Surrogate-model predictions

B6O(10-11) [R-3m] deposited on Bi2TeO6(110) [Cmce] / ML-estimated r2SCAN+rVV10 / ideal work of separation 3 J/m^2
GeO2(10-10) [P3121] deposited on InGaO3(0001) [P63/mmc] / ML-estimated r2SCAN+rVV10 / ideal work of separation 2.4 J/m^2
NbAu2(11-20) [P6/mmm] deposited on NbB2(11-20) [P6/mmm] / ML-estimated r2SCAN+rVV10 / ideal work of separation 3.9 J/m^2
DyH2(111) [Fm-3m] deposited on Al2TiO5(010) [Cmcm] / ML-estimated r2SCAN+rVV10 (remark: this method failed a lab check: work of separation) / ideal work of separation 1.5 J/m^2
P4/nmm HfSiS(001) on Cmcm TiSi2(001) / ML-estimated r2SCAN+rVV10 / ideal work of separation 0.8 J/m^2
SnF3(100) [Fm-3m] deposited on PtAs2(100) [Pa-3] / ML-estimated r2SCAN+rVV10 / ideal work of separation 0.5 J/m^2
YZn(100) [Pm-3m] deposited on Ba2PbO4(112) [I4/mmm] / ML-estimated r2SCAN+rVV10 (remark: this method failed a lab check: work of separation) / ideal work of separation 3.5 J/m^2
HfH2(101) [I4/mmm] deposited on Pd2B(010) [Pnnm] / ML-estimated r2SCAN+rVV10 / ideal work of separation 2.2 J/m^2